Estimates for ideal, clean interfaces

Fm-3m Co2MnAl(100) on P-4m2 AlInAs2(100) [zincblende (110)]
functional: ML-predicted r²SCAN+rVV10
remark: this method failed a lab check: work of separation
separation work: 2.42 J/m2

AgGaTe2 (110) with a NdMg2 (110) overlayer
functional: ML-predicted r²SCAN+rVV10
remark: this method failed a lab check: work of separation
separation work: 1.72 J/m2

Pm-3m KMgH3(110) on I4mm BaSrTi2O6(100) [perovskite (110)]
functional: ML-predicted r²SCAN+rVV10
separation work: 2.07 J/m2

P21/c MoO2(10-1) on I4/mmm Li2CN2(101)
functional: ML-predicted r²SCAN+rVV10
remark: this method failed a lab check: work of separation
separation work: 0.96 J/m2

P4/mmm MnPt(110) on R-3m Bi2Se3(0001)
functional: ML-predicted r²SCAN+rVV10
remark: this method failed a lab check: work of separation
separation work: 1.14 J/m2

VH2 (111) with a HfRu (111) overlayer
functional: ML-predicted r²SCAN+rVV10
separation work: 3.34 J/m2

Ti(0001) on MgTiO3(0001) (ilmenite structure)
functional: ML-predicted r²SCAN+rVV10
remark: this method failed a lab check: a work of adhesion's change between two substrates
ideal work of separation (W_sep): 2.53 J/m2

RbTbSe2 (10-11) with a TlInSe2 (110) overlayer
functional: ML-predicted r²SCAN+rVV10
separation work: 0.38 J/m2

Cmcm TaB(001) on P6/mmm ScB2(10-11)
functional: ML-predicted r²SCAN+rVV10
separation work: 6.67 J/m2

Hf2S (10-12) with a Nb (110) overlayer
functional: ML-predicted r²SCAN+rVV10
separation work: 3.53 J/m2

TbNiSb (110) with a CaSO4 (100) overlayer
functional: ML-predicted r²SCAN+rVV10
separation work: 1 J/m2

Ti5Si4 (100) with an YbSi2 (11-20) overlayer
functional: ML-predicted r²SCAN+rVV10
separation work: 2.74 J/m2

ScNbO4 (110) with a MoB (001) overlayer
functional: ML-predicted r²SCAN+rVV10
remark: this method failed a lab check: work of separation
separation work: 1.16 J/m2

Pa-3 CuS2(110) on R-3m RbLuO2(0001)
functional: ML-predicted r²SCAN+rVV10
remark: this method failed a lab check: work of separation
separation work: 0.66 J/m2

MgCl2 (0001) with a Ta2C (0001) overlayer
functional: ML-predicted r²SCAN+rVV10
remark: this method failed a lab check: work of separation
separation work: 0.2 J/m2

CeO2 (111) with a Zr (10-11) overlayer
functional: ML-predicted r²SCAN+rVV10
remark: this method failed a lab check: work of separation
separation work: 3.24 J/m2

TbMg (100) with a CoSi2 (110) overlayer
functional: ML-predicted r²SCAN+rVV10
separation work: 3.4 J/m2

NaScO2 (0001) with a NiS (11-20) overlayer
functional: ML-predicted r²SCAN+rVV10
remark: this method failed a lab check: work of separation
separation work: 0.78 J/m2

Cu3Au (111) with a Pt2Si3 (0001) overlayer
functional: ML-predicted r²SCAN+rVV10
separation work: 2.47 J/m2

TaN (10-10) (P-62m) with a ZrRu (110) overlayer
functional: ML-predicted r²SCAN+rVV10
separation work: 4.12 J/m2

Ti9Se2 (010) with a Mo3Te4 (01-12) overlayer
functional: ML-predicted r²SCAN+rVV10
separation work: 1.17 J/m2

Os(0001) on SrF2(110) (fluorite structure)
functional: ML-predicted r²SCAN+rVV10
remark: this method failed a lab check: a work of adhesion's change between two substrates
ideal work of separation (W_sep): 0.49 J/m2

Immm K2PtS2(001) on I4/mmm Bi2O2Te(112)
functional: ML-predicted r²SCAN+rVV10
separation work: 0.62 J/m2

V3B4 (001) with a Pd2Ge (10-10) overlayer
functional: ML-predicted r²SCAN+rVV10
separation work: 3.89 J/m2